# Properties predicted by machine learning for possibly hypothetical materials

amorphous B2O3-ZrO2-Al2O3 (molar ratio 29.8:47.3:22.9) was studied in ML-r²SCAN with HSE06's shift (remark: a learned potential made the glass; this method failed a lab check), where its estimated Tauc gap equals 5.54 eV.
Within ML-r²SCAN+rVV10, BiB4N4 (R-3m) is found to have a plasma frequency of 4.32 eV.
Within ML-HSE06 hybrid DFT, Al3AsSe3 (Cm) is found to have an electronic permittivity of 6.02.
Bi on Pb's site in NaPbB5O9 (P21/c) (in the growth that favours it most) was studied in ML-r²SCAN with HSE06 band edges (remark: further charges may be stable), where its formation energy with Fermi level in mid gap equals 0.48 eV.
Au2Fe8GaRh2Sb8 (I41md) was studied in ML-HSE06 hybrid DFT, where its estimated band gap equals 0.00 eV.
a titanium disulfide contact to ML bismuth telluride was studied in ML-r²SCAN+rVV10 with HSE06 band edges (remark: this method failed a lab check), where its electron barrier equals 0.45 eV.
O4PuTl2 (I4/mmm) was studied in ML-r2SCAN meta-GGA, where its electron effective mass equals 4.1 m_e.
Within ML-r2SCAN meta-GGA, AsC24Ti11(22-43) (R-3m) is found to have a surface energy of 1.75 J/m2.
Within ML-r²SCAN+rVV10, F4HgLiTl (P21/m) is found to have an electron effective mass of 0.90 m_e.
NiSb2O6 (Pmn21) was studied in ML-r²SCAN+U, where its bulk modulus equals 194 GPa.
Within ML-HSE06 on a learned potential's paths, S vacancy migration in CaS4Zn3 (I-42m) (ion charge: -2, path: the easiest) is found to have a migration barrier of 0.92 eV.
Ba3Cu2Au (I4mm) was studied in ML-r2SCAN meta-GGA, where its formation energy equals -0.21 eV/atom.
Ba3Sr2Zr5O15 (Pm-3m) was studied in ML-r²SCAN+rVV10, where its hole mass equals 2.27 m_e.
Within ML-r²SCAN+rVV10, Rb8Tc3TeI8Br16 (C2/c) is found to have an electron effective mass of 5.6 m_e.
Within ML-r²SCAN+rVV10, La6AsSe5 (C2/m) is found to have an estimated band gap of 0.00 eV.
Within ML-r2SCAN meta-GGA, Ba4GaGe3P9Si2 (Cmc21) is found to have an estimated band gap of 0.82 eV.
the β-(AlxIn1−x)2O3 (x = 0.75)–β-Ga2O3 heterointerface, pseudomorphic on β-AlGaO3(−201) was studied in an ML model of a dielectric-dependent hybrid with spin–orbit coupling (remark: this method failed a lab check), where its electron barrier from the first layer into the second equals -0.93 eV.
Within ML-r2SCAN meta-GGA, the YPt2/4H-SiC(000-1) interface is found to have an interface energy of 1.07 J/m².
amorphous Ge42Te29Se29 was studied in ML-r²SCAN with HSE06's shift (remark: a learned potential made the glass; this method failed a lab check), where its estimated Tauc gap equals 0.66 eV.
Within ML-rev-vdW-DF2, Bi5Se6Sn5Te6 (R-3m) is found to have a formation energy of -0.29 eV/atom.
Within ML-r²SCAN on a learned potential's paths, C migration by the interstitial mechanism in ZrC (Fm-3m) (path: the easiest) is found to have a migration barrier of 0.63 eV.
CrAg4Se8 (F-43m) was studied in ML-HSE06 hybrid DFT, where its estimated band gap equals 0.00 eV.
amorphous Co76P13Nb5C6 was studied in ML-r2SCAN meta-GGA (remark: a learned potential made the glass), where its formation energy equals 0.00 eV/atom.
Within ML-PBEsol+U, Ca2TeSe (Pmmn) (remark: without LO-TO splitting) is found to have a highest zone-center phonon of 210 cm-1.
Within ML-r2SCAN meta-GGA, Zn-doped Al at 650 K is found to have a free energy of segregation to grain boundaries of -0.16 eV.
Within ML-r2SCAN meta-GGA, Se2Te(311) (C2) (from the bulk band edges) is found to have an ionization potential of 5.12 eV.
Within ML-r²SCAN+rVV10, CuAuSe (C222) is found to have a bulk modulus of 49.5 GPa.
Within ML-HSE06 hybrid DFT, the O self-interstitial (O_i) in BaLaO9Si3Tl (Cc) (remark: further charges may be stable) is found to have a transition level above valence band (+1/0) of 1.04 eV.
A neutral Co vacancy (V_Co) in BaCo3S4 (Pm-3n) (Co-rich growth conditions) was studied in ML-r²SCAN+rVV10, where its formation energy equals 0.84 eV.
a film of orthorhombic Y3Ge4(001) on tetragonal bismuth oxychloride (001) was studied in ML-r²SCAN+rVV10 (remark: this method failed a lab check), where its work of separation equals 0.70 J/m².
Within ML-r²SCAN+rVV10, amorphous Ti53Si30Pb17 oxide (remark: a learned potential made the glass) is found to have a Young's modulus of 73 GPa.
Sc2PuI6 (C2/m) was studied in ML-r²SCAN+rVV10, where its electron effective mass equals 3.3 m_e.